ML-r2SCAN+U predicts that AlW3O8 (aluminum tungsten oxide) (P-1) has an electron band mass of 2.61 m₀.
ML-r2SCAN meta-GGA predicts that Li4PtHfO6 (C2) has an electron band mass of 2.40 m₀.
ML-r2SCAN meta-GGA gives CsRbAg6Se4 (cesium rubidium silver selenide) (C2/m) an electron band mass of 0.188 m₀.
ML-r2SCAN meta-GGA predicts that NiGe4N6 (P4_2/mnm) has an electron band mass of 0.71 m₀.
ML-r2SCAN+U predicts that CaYPu3V2H3O12 (P2_1) has an electron band mass of 19.8 m₀.
ML-r2SCAN+U gives Sr7CaMn5Pb3O24 (Cm) an electron band mass of 0.55 m₀.
ML-r2SCAN+rVV10 predicts that Na2TlAs (sodium thallium arsenide) (Amm2) has an electron band mass of 0.236 m₀.
ML-r2SCAN+U predicts that Ca2AlMoO6 (calcium aluminum molybdenum oxide) (P2_1/c) has an electron band mass of 1.99 m₀.
ML-r2SCAN+U gives TiSr3Co4O12 (titanium strontium cobalt oxide) (P1) an electron band mass of 6.9 m₀.
ML-r2SCAN meta-GGA predicts that Mg4O(AsO4)2 (P2_1/c) has an electron band mass of 0.45 m₀.
ML-r2SCAN+rVV10 gives C18H15F3O2S2 (P-1) an electron band mass of 7.2 m₀.
ML-r2SCAN+rVV10 gives ZnSb4(NH3)6S7 (P-1) an electron band mass of 0.86 m₀.
ML-r2SCAN+rVV10 predicts that PbSn3Br8 (lead tin bromide) (R-3m) has an electron band mass of 0.46 m₀.
ML-r2SCAN meta-GGA predicts that Rb2Sc3InHg6F24 (C222_1) has an electron band mass of 0.81 m₀.
ML-r2SCAN+rVV10 predicts that In2Sn3Te5S (P-1) has an electron band mass of 0.33 m₀.
ML-r2SCAN+rVV10 predicts that BaAg2SiTe2O2 (C2) has an electron band mass of 0.30 m₀.
ML-r2SCAN+U+rVV10 gives PuBrO2 (C2/m) an electron band mass of 7.1 m₀.
ML-r2SCAN+U gives Rb2VCl4F2 (C2/m) an electron band mass of 22.0 m₀.
ML-r2SCAN+rVV10 gives Cs3UTl2BiPd3Se10 (P-1) an electron band mass of 3.0 m₀.
ML-r2SCAN+rVV10 gives K7Br9 (potassium bromide) (Pa-3) an electron band mass of 2.50 m₀.
ML-r2SCAN+rVV10 gives Na2AlInH16N8 (Pc) an electron band mass of 0.52 m₀.
ML-r2SCAN meta-GGA predicts that YScSbF11 (Aea2) has an electron band mass of 1.34 m₀.
ML-r2SCAN meta-GGA predicts that BaSrLi8P4 (barium strontium lithium phosphide) (P2_1) has an electron band mass of 0.56 m₀.
ML-r2SCAN+rVV10 gives Cd2InTe3 (cadmium indium telluride) (C2/m) an electron band mass of 0.36 m₀.